Crystal  Symmetry  Case  Method  Remark  Result
monoclinic YKGe₂O₆  No. 15  -  ML-HSE06  -  predicted energy band gap 5.5 eV
orthorhombic BeNiW  No. 62  -  ML-r2SCAN  -  shear modulus 141 GPa
orthorhombic Ag₂Tl₃Ta₂CsS₈  No. 70  antisite Ag on the S sublattice  ML-HSE06  further charges may be stable  acceptor ionization energy (0/−) 2.1 eV
tetragonal InCs₂BS₄  No. 82  S-site vacancy, in the growth that favours it most  ML-r²SCAN with HSE06 band edges  further charges may be stable  formation energy with the Fermi level at midgap 1.2 eV
(101̄4)-oriented rhombohedral CoZnO₂ surface  No. 160  -  ML-RPBE  -  RPBE adsorption energy of H 0.0 eV
(Ca,Ce)O_x-inserted amorphous SiO₂/HfO₂ at a cation dose of 3.6×10¹⁴ cm⁻² (50% Ca, 50% Ce)  -  -  ML-r2SCAN  a learned potential made the glass; this method failed a lab check; the HfO2 is largely crystalline  threshold-voltage change (ΔV_TH) -0.63 V
orthorhombic CuK₃O₂  No. 72  -  ML-r²SCAN+U  without LO-TO splitting  top zone-centre optical mode 529 cm^-1
rhombohedral zinc chloride  No. 166  -  ML-r²SCAN+U+rVV10 and HSE06  -  ε(0) 7
tetragonal sodium europium molybdate  No. 82  -  ML-r2SCAN  -  enthalpy of formation -2.5 eV per atom
monoclinic PbCrPdO₆  No. 6  -  ML-r2SCAN  -  predicted energy band gap 0.5 eV
Cu2SiHg4Te4S12  I-4  (001) surface  ML-r²SCAN+rVV10  -  surface energy 0.4 J/m2
Pt₃Sn(111)/TiO2-terminated barium titanate (001)  -  -  ML-r²SCAN+rVV10 with HSE06 band edges  -  Schottky barrier height for electrons 0.4 eV
triclinic Sc₂SiAgPO₈  No. 2  -  ML-r2SCAN  -  predicted energy band gap 3.3 eV
triclinic Ni₂CoInLuTe₃O₁₂  No. 2  -  ML-r²SCAN+U  -  effective mass (holes) 9 m_0
(120)-oriented tetragonal AlB₄As₅ surface  No. 82  -  ML-r²SCAN+rVV10  -  IP 5.3 eV
orthorhombic BiDyP₄  No. 65  -  ML-PBEsol  -  bulk resistivity at room temperature 36 μΩ-cm